Output of a DFT surrogate for real and hypothetical materials

cubic LaSe (100) on tetragonal TiAl$_3$ (001) by ML-r²SCAN+rVV10 (remark: this method failed a lab check) -> ideal work of separation 1.67 J m⁻²
hexagonal La (0001) on tetragonal Ta$_2$Ni (101) by ML-r²SCAN+rVV10 (remark: this method failed a lab check) -> ideal work of separation 3.25 J m⁻²